Estimated by a model fitted to DFT

Formula  Method  Work of separation per unit area [J/m2]
orthorhombic Bi2TeO5 (100) on a rhombohedral Cs2O (10-14) substrate  ML-estimated r2SCAN+rVV10  0.41
cubic PdSb2 (111) on a hexagonal ScB2 (10-11) substrate  ML-estimated r2SCAN+rVV10  2.48